# Machine-learning estimates for materials that may not exist

Q: What does ML-r2SCAN with HSE06 band edges give for a film of IrSn<sub>2</sub> on ZnO(10-10) (remark: this method failed a lab check)?
A: The Schottky barrier height for electrons is 0.0 eV.

Q: What does ML-r2SCAN+rVV10 give for Hf<sub>21.1</sub>Zr<sub>9.2</sub>Al<sub>2.7</sub>La<sub>1</sub>O<sub>66</sub> glass (remark: a learned potential made the glass)?
A: The volumetric mass density is 7.9 g cm⁻³.

Q: What does ML-DFT-PBEsol give for GeO<sub>8</sub>Zr<sub>3</sub> (space group No. 2)?
A: The shear modulus is 71 GPa.

Task: estimate the ML-r2SCAN+rVV10 result for Pb6La2HfSn2Te13 (space group P-1).
Answer: bulk modulus 37 GPa